Calculated results with some random noise added

Calculations on Y on Hf's site next to Y on Hf's site in HfO2 (Pca21) with approximate HSE06 hybrid DFT yield a transition level above valence band (0/-2) of 0.79 eV.